At the ML-r2SCAN with hybrid band edges level, the a-Sc0.7Zr0.3O1.65/Si insulator-semiconductor interface (remark: a learned potential made the glass; this method failed a lab check) shows a conduction band offset ΔE_c (positive if lower in Si) of 1.4 eV.
According to ML-r²SCAN, InGaAs2(110) with a BeAu overlayer has an interfacial energy per unit area (γ_int) of 0.7 J/m2.
According to ML-r²SCAN, YBi7V24O72 (C2) has a formation energy per atom of -2.4 eV atom⁻¹.
According to ML-r²SCAN, tetragonal Pa3O4N2 (#86) has a compression modulus of 206 GPa.
At the ML-HSE level, a substitutional arsenic impurity at the selenium site in rhombohedral silver chromium diselenide (AgCrSe2) (#166) (remark: further charges may be stable) shows a (+1/0) charge transition level above the VBM of 0.0 eV.
At the ML-r²SCAN level, CaSi2 on CdS(000-1) shows an interfacial energy per unit area (γ_int) of -1.9 J/m2.
According to ML-r²SCAN, triclinic CdBeY2Cs4O10 (#2) has a m_h of 7 m_e.
At the ML-r²SCAN level, orthorhombic potassium vanadium trioxide (KVO3) (#62) shows a modulus of elasticity in shear of 14 GPa.
According to ML-r²SCAN, monoclinic W4Cu4SrBa7O24 (#5) has an ε_s of 32.
According to ML-r2SCAN+rVV10, a Sb(0001) coating on C49-structured HfSi2(111) (remark: this method failed a lab check) has an ideal work of separation of 0.7 J/m2.
At the ML-r2SCAN with HSE06 band edges level, a substitutional phosphorus impurity at the sulfur site in monoclinic Cu2SiS3 (#9) (at the chemical potential limit most favorable to the defect) (remark: further charges may be stable) shows an E_form (E_F at midgap) of 0.4 eV.
According to ML-HSE, the (010) face of orthorhombic Bi3InS6 (bismuth indium sulfide) (#36) (from the bulk band edges) has a valence band maximum below the vacuum level of 6.6 eV.
According to ML-r²SCAN, Se0.46Sb0.27Te0.14Ti0.13 glass (remark: a learned potential made the glass) has a static k value of 30.
According to ML-r²SCAN, tetragonal SnZn2SiP4 (#82) has an estimated band gap of 1.5 eV.
According to ML-r2SCAN+rVV10, triclinic AuRe3Se4 (gold rhenium selenide) (#2) (remark: without LO-TO splitting) has a highest-frequency Γ mode without LO–TO splitting of 302 cm^-1.
At the ML-r²SCAN level, cubic RhBiSe (rhodium bismuth selenide) (#198) (remark: without LO-TO splitting) shows a highest-frequency Γ mode without LO–TO splitting of 214 cm^-1.